Estimates, from a fitted model

# ML-estimated bandgap [eV]
Bi1.9Tb0.1SI2O11 | 3.79
Ba6Ga2GeSe11 | 2.11
trigonal SrMg2As2 [P-3m1] | 1.68
Na5P6SnTe3Y | 1.18
BaNiH4 | 2.21
CsAgSe | 1.72
SrCdP2O7 | 5.28
ZnAs0.04P1.96 | 2.00